These calculated values have been blurred a little, so none is exact

approximate HSE gives the Ga_Si–Si_C pair in 4H-CSi (remark: Ga_Si–Si_C can rearrange into a lower defect) a pairing energy (Ga_Si (q = -1) + Si_C (q = 0) -> (Ga_Si-Si_C) (q = -1), positive = bound) of -0.02 eV.

approximate HSE predicts that the N_O–Va_Zn pair in GaInO4Zn (P2/m, no. 10) (an ordered alloy) (remark: the host may rearrange around N_O–v_Zn(0); N_O–v_Zn can rearrange into a lower defect; the host may rearrange around v_Zn(0)) has a pairing energy (neutral pair from neutral constituents, positive = bound) of 2.33 eV.